crystal  space group  system  theory  remark  result
CaSb on amorphous HfO2  -  -  ML-r2SCAN  a learned potential made the glass; this method failed a lab check  effective work function 3.46 eV
Mg5Pt4Ga  P4/mmm  (101) surface  ML-LDA  -  work function 4.22 eV